| Formula | Space group | Case | Functional | Remark | Result |
|---|---|---|---|---|---|
| Sb7Se3 glass | - | - | ML-r2SCAN+rVV10 | a learned potential made the glass | Young's modulus 27.3 GPa |
| YSn2F6 | Pmn2_1 | - | ML-HSE06 | - | estimated band gap 2.51 eV |
| BaCaY4Zr2Te12 | P-31m | F on Te's site | ML-r2SCAN+rVV10 with HSE06 band edges | further charges may be stable | transition level above valence band (+1/0) 1.13 eV |
| cubic BaTe(100) with a cubic KCl(110) overlayer, lattice match 2 | - | - | ML-r2SCAN+rVV10 with HSE06 band edges | - | valence offset (film less substrate) -3.34 eV |
| α-Pa(101)/rhombohedral Pt3Te4(0001) interface | - | - | ML-r2SCAN+rVV10 | this method failed a lab check | work of separation 2.03 J/m² |
| CrMnSc2F10 | P-1 | at 300 K | ML-r2SCAN+U | - | isotopically pure lattice thermal conductivity 2.59 W/(m K) |
| ordered CuSe0.75Te0.25 | P-43m | v(Cu) migration, ion charge: 2, path: the easiest | ML-r2SCAN on a learned potential's paths | - | migration barrier 0.52 eV |
| Zn2CdTbP2Br2 | Pmma | v(Br) (q = 0), Br-rich | ML-r2SCAN | - | defect formation energy 3.06 eV |
| hexagonal Tm(0001)/hexagonal WC(10-11) interface, lattice match 4 | - | - | ML-r2SCAN+rVV10 | this method failed a lab check | work of separation 3.97 J/m² |
| Bi4Y2S9 | P-3c1 | v(S) migration, ion charge: -2, path: the easiest | ML-r2SCAN+rVV10 on a learned potential's paths | - | migration barrier 0.87 eV |
| (02-21) Ni3Mo9P8Ir7 surface | R-3m | - | ML-r2SCAN | - | work function 4.70 eV |
| Cr3ScAs3 | C2/m | - | ML-PBEsol | - | shear modulus 71 GPa |